Properties predicted by machine learning for real and hypothetical materials

ML-r2SCAN+rVV10 with HSE06 band edges run on Mo2SeS3 [P3m1], interstitial Te, in the growth that favours it most (remark: further charges may be stable) finished: formation energy ΔEf with the Fermi level at the center of the bandgap = 4.46 eV